Formula & Method & Remark & Unrelaxed W$_{ad}$ [J/m^2] \\
\hline
PdV/a-Al$_2$O$_3$ stack & ML-r2SCAN meta-GGA & a learned potential made the glass & 1.5 \\
Tl$_3$Al/a-HfSiO$_4$ stack & ML-r2SCAN meta-GGA & a learned potential made the glass & 0.4 \\
largely disordered Lu/a-Al$_2$O$_3$ stack, interfacial oxygen 2 nm⁻² & ML-r2SCAN meta-GGA & a learned potential made the glass & 4.7 \\
TiIr/a-HfO$_2$ stack & ML-r2SCAN meta-GGA & a learned potential made the glass & 3.4 \\
Re on amorphous HfSiO4 & ML-r2SCAN meta-GGA & a learned potential made the glass & 1.5 \\
largely disordered Mo$_3$Tl/a-ZrO$_2$ stack, interfacial oxygen 7 nm⁻² & ML-r2SCAN meta-GGA & a learned potential made the glass & 2.5 \\
WZr/a-Al$_2$O$_3$ stack, interfacial oxygen 7 nm⁻² & ML-r2SCAN meta-GGA & a learned potential made the glass & 2.4 \\
crystalline Nb$_3$BiN$_4$/a-HfSiO$_4$ stack & ML-r2SCAN meta-GGA & a learned potential made the glass & 0.7 \\
crystalline Zr$_3$AlN$_4$/a-Al$_2$O$_3$ stack, interfacial oxygen 7 nm⁻² & ML-r2SCAN meta-GGA & a learned potential made the glass & 4.3 \\
largely disordered TlTa/a-ZrO$_2$ stack, interfacial oxygen 4.5 nm⁻² & ML-r2SCAN meta-GGA & a learned potential made the glass & 2.7 \\
Cd/a-HfO$_2$ stack & ML-r2SCAN meta-GGA & a learned potential made the glass & 0.5 \\
Ti$_3$W/a-ZrO$_2$ stack & ML-r2SCAN meta-GGA & a learned potential made the glass & 4.3 \\
crystalline Hf$_3$OsC$_4$/a-Al$_2$O$_3$ stack, interfacial oxygen 2 nm⁻² & ML-r2SCAN meta-GGA & a learned potential made the glass & 3.0 \\
Sn/a-HfSiO$_4$ stack & ML-r2SCAN meta-GGA & a learned potential made the glass & 0.3 \\
Ta$_3$Bi/a-ZrO$_2$ stack & ML-r2SCAN meta-GGA & a learned potential made the glass & 0.8 \\
Ba$_3$In/a-HfO$_2$ stack & ML-r2SCAN meta-GGA & a learned potential made the glass & 2.4 \\
largely disordered Cd$_3$Al/a-Al$_2$O$_3$ stack, interfacial oxygen 2 nm⁻² & ML-r2SCAN meta-GGA & a learned potential made the glass & 2.2 \\
Ti$_3$Ba/a-ZrO$_2$ stack, interfacial oxygen 7 nm⁻² & ML-r2SCAN meta-GGA & a learned potential made the glass & 3.0 \\
crystalline CaC on amorphous HfO2 with 4.5 O/nm² between them & ML-r2SCAN meta-GGA & a learned potential made the glass & 3.1 \\
Sc3Al on amorphous HfO2 & ML-r2SCAN meta-GGA & a learned potential made the glass & 4.0 \\
Re3Pd on amorphous Al2O3 & ML-r2SCAN meta-GGA & a learned potential made the glass & 1.4 \\
largely disordered LuZr/a-Al$_2$O$_3$ stack, interfacial oxygen 4.5 nm⁻² & ML-r2SCAN meta-GGA & a learned potential made the glass & 3.8 \\
largely disordered WCu on amorphous HfSiO4 & ML-r2SCAN meta-GGA & a learned potential made the glass & 1.7 \\
BaGa/a-Al$_2$O$_3$ stack & ML-r2SCAN meta-GGA & a learned potential made the glass & 1.9 \\
largely disordered Be$_3$Pt/a-HfO$_2$ stack & ML-r2SCAN meta-GGA & a learned potential made the glass & 3.5 \\
BiMo/a-Al$_2$O$_3$ stack, interfacial oxygen 4.5 nm⁻² & ML-r2SCAN meta-GGA & a learned potential made the glass & 1.4 \\
Ag$_3$Sc/a-ZrO$_2$ stack & ML-r2SCAN meta-GGA & a learned potential made the glass & 2.4 \\
crystalline HfVN$_2$/a-ZrO$_2$ stack & ML-r2SCAN meta-GGA & a learned potential made the glass & 2.6 \\
largely disordered Zn$_3$La/a-Al$_2$O$_3$ stack, interfacial oxygen 2 nm⁻² & ML-r2SCAN meta-GGA & a learned potential made the glass & 2.7 \\
BeNi/a-ZrO$_2$ stack, interfacial oxygen 4.5 nm⁻² & ML-r2SCAN meta-GGA & a learned potential made the glass & 4.0 \\
largely disordered Al$_3$Hf/a-ZrO$_2$ stack & ML-r2SCAN meta-GGA & a learned potential made the glass & 2.5 \\
Au$_3$Cr/a-SiO$_2$ stack & ML-r2SCAN meta-GGA & a learned potential made the glass & 0.3 \\